Machine-learning estimates, not calculations

formula; symmetry; case; functional; remark; result
cubic Y₂O₃; Ia3̄; Na–P defect pair (Na_Y–P_O); ML-estimated hybrid DFT (HSE06); -; association energy for Na_Y²⁻ + P_O⁰ → (Na_Y-P_O)²⁻ (positive = bound) 0.45 eV
wurtzite GaN; -; As–F defect pair (As_N–Fᵢ); ML-hybrid DFT (HSE06); shallow levels aren't counted; transition level (1+/1−) above E_v 1.25 eV
cubic Sc₂O₃; -; B–C defect pair (B_Sc–C_O); ML-estimated hybrid DFT (HSE06); -; association energy for B_Sc⁰ + C_O⁶⁺ → (B_Sc-C_O)⁶⁺ (positive = bound) 2.66 eV
α-Al₂O₃; R3̄c; Cd–P defect pair (Cd_Al–P_Al); ML-predicted hybrid DFT (HSE06); -; association energy for neutral defects (positive = bound) 4.2 eV